Surrogate-model predictions for real and hypothetical materials.

Crystal & Method & Remark & Work of separation [J/m²] \\
\hline
tetragonal AgYTe$_{2}$(101)/tetragonal SnO$_{2}$(101), fit 4 & ML-r2SCAN+rVV10 & this method failed a lab check & 1.31 \\
cubic Pd(100)/tetragonal KN$_{3}$(001) & ML-r2SCAN+rVV10 & this method failed a lab check & 1.00 \\
tetragonal SrHCl(001)/tetragonal ZrAl$_{3}$(101) & ML-r2SCAN+rVV10 & this method failed a lab check & 0.46 \\
cubic HfN(100)/hexagonal Na$_{3}$P(0001) & ML-r2SCAN+rVV10 & this method failed a lab check & 0.62 \\
trigonal SnS$_{2}$(0001)/cubic PbTe(100) & ML-r2SCAN+rVV10 & this method failed a lab check & 0.28 \\
cubic Cr(110)/cubic AgBr(111) & ML-r2SCAN+rVV10 & this method failed a lab check & 2.05 \\
I-42d MgGeAs2(110) on I-42d ZnGeAs2(110) & ML-r2SCAN+rVV10 & this method failed a lab check & 1.60 \\
orthorhombic NiSi(111)/hexagonal CrSi$_{2}$(10-10) & ML-r2SCAN+rVV10 & this method failed a lab check & 3.84 \\
Fm-3m PrH2(111) on F-43m AlAs(110) & ML-r2SCAN+rVV10 & this method failed a lab check & 1.36 \\
tetragonal ZnIn$_{2}$Se$_{4}$(100)/cubic GaAs(100) & ML-r2SCAN+rVV10 & this method failed a lab check & 1.62 \\
cubic AlAs(110)/orthorhombic ZrPtGe(101) & ML-r2SCAN+rVV10 & this method failed a lab check & 1.92 \\
trigonal La$_{2}$O$_{3}$(0001)/cubic GaSb(111)A & ML-r2SCAN+rVV10 & this method failed a lab check & 0.90 \\
P63/mmc V2GaC(0001) on Pm-3m BaSnO3(110) & ML-r2SCAN+rVV10 & this method failed a lab check & 3.56 \\
tetragonal AuI(001)/LiN$_{3}$(001) [I4/mcm] & ML-r2SCAN+rVV10 & this method failed a lab check & 0.18 \\
P63/mmc Pt2Si3(0001) on P63/mcm Sc5Si3(0001) & ML-r2SCAN+rVV10 & this method failed a lab check & 3.28 \\
tetragonal ThOSe(001)/rhombohedral Ga$_{2}$O$_{3}$(01-12) & ML-r2SCAN+rVV10 & this method failed a lab check & 0.80 \\